Surrogate-model predictions

monoclinic ZrO2, Ga in place of one Zr atom next to a V_Zr vacancy by ML-estimated HSE06 => binding energy for E_F pinned at mid-gap -0.16 eV
rutile (TiO2), Cu_Ti-O_i pair by ML-predicted HSE06 => charge-neutral pair binding energy 0.98 eV
diamond cubic Si [Fd-3m], substitutional Mg on the Si sublattice beside substitutional Ge on the Si sublattice by ML-predicted HSE06 => reaction energy gain for Ge_Si(0) + Mg_Si(-1) → Ge_Si–Mg_Si(-1) 0.2 eV
polar orthorhombic HfO2, nearest-neighbour pair of a single Hf interstitial and H at an interstitial site by estimated HSE06 => binding energy of the +2 complex 1.35 eV